Estimates, from a fitted model

Columns: ML-estimated melting point [kelvin]; ML-estimated bulk modulus [GPa]; ML-estimated room-temperature thermal conductivity [W/(m K)]; ML-estimated volume per atom [Å³]; ML-estimated Young's modulus [GPa]
Ca7N2Cl8, 1262, 42.0, 2.41, 23.0, 63
Rb3LaWCl12, 687, 13.7, 0.50, 30.1, 17.3
KMgI3, 718, 15.8, 0.58, 37.0, 20.6
Zn2S, 1116, 57, 2.91, 18.90, 74
Li3NaP2O6F2, 1117, 48.9, 1.64, 11.54, 68
GdCd2, 1284, 55, 15.5, 24.4, 69
InAg, 666, 68, 68, 20.2, 52
Zn3PtCl10, 586, 20.9, 1.14, 24.0, 26.9
Yb3Ge2F17, 1069, 50, 2.21, 13.41, 76
praseodymium borate, 1829, 120, 2.66, 12.10, 140
K3DyF6, 1281, 34.2, 2.13, 18.67, 41.8
VBr3O (space group Pnma, orthorhombic), 392, 10.7, 0.88, 26.9, 15.3
CeCd0.64Zn0.16Sb2 (space group P4/nmm), 1455, 61, 1.94, 27.9, 75
Ca0.85Sr0.15F2, 1520, 80, 4.51, 13.85, 100
NiTe3 (space group Im-3, cubic), 944, 59, 17.9, 24.1, 77
Zn0.3Ba0.7S, 1639, 47.6, 1.18, 27.1, 65
TaN3, 1570, 184, 16.8, 10.74, 271
GaHg, 313, 45.3, 33.5, 20.9, 21.0
K0.56Cs0.44F, 1018, 28.8, 1.31, 22.2, 35.8
Na2Mn3Se3Mo4O22, 982, 50.1, 1.50, 13.90, 65
Yb2Fe17 (space group R-3m, rhombohedral), 1579, 123, 13.8, 13.43, 170
Ge2Ir, 1406, 166, 18.0, 16.71, 114
CRh, 1669, 253, 28.1, 10.34, 246
NiSbPt, 1367, 166, 21.4, 15.93, 138
Cs3YbCl6, 1048, 16.7, 0.82, 36.7, 22.0
P5Sb3S, 808, 34.4, 2.58, 23.0, 54
sulfur hexachloride, 235, 7.7, 1.16, 26.9, 10.7
Nb2CoSn, 1666, 174, 18.3, 16.83, 185